Machine-learning estimates, not calculations

We ran ML-HSE06 on Ca substituting for Si paired with Hf on the C site in 4H-SiC [P63mc] (remark: shallow levels aren't counted) and found that its transition level above valence band (0/-1) is 2.04 eV. When a nearest-neighbor pair of an extra, interstitial H atom and interstitial Cu in α-Al2O3 [R-3c] is calculated with estimated HSE06 (remark: shallow levels aren't counted), the +3/+2 level relative to the VBM is 2.17 eV. When an extra, interstitial carbon atom beside sulfur substituting for oxygen in HfZrO4 [Pc] (an ordered alloy) is calculated with surrogate HSE06 (remark: shallow levels aren't counted), the -2/-4 thermodynamic level (from VBM) is 5.54 eV. When the nearest-neighbour pair of S substituting for N and the F interstitial in wurtzite GaN is calculated with ML-HSE06 (remark: shallow levels aren't counted), the +2/0 level, VBM-referenced is 0.26 eV.